# A fitted model's guesses for possibly hypothetical materials

Zn7MgSe8 (F-43m), neutral point defect Va_Se, at the Se-rich extreme / ML-r²SCAN / defect formation energy: 3.9 eV
PbAgY (P4_12_12), neutral point defect Va_Pb, at the Pb-rich extreme / ML-r²SCAN / defect formation energy: 2.1 eV
Zn2La6PS3 (C2/m), neutral point defect Va_S, at the S-rich extreme / ML-r²SCAN+rVV10 / defect formation energy: 5.3 eV
NiSeO4 (Cmcm), neutral point defect Va_Ni, at the Ni-rich extreme / ML-r²SCAN / defect formation energy: 5.3 eV